Surrogate-model predictions for materials that may not exist:

With ML-r2SCAN, we obtain for V12SnAs9Rh2 [Pmna] a formation energy with SOC of -0.51 eV/atom. Calculations on Tl2H2S [R-3m] with ML-r2SCAN+rVV10 shifted to the HSE06 gap yield a direct absorption onset at α = 1 μm⁻¹ of 1.93 eV.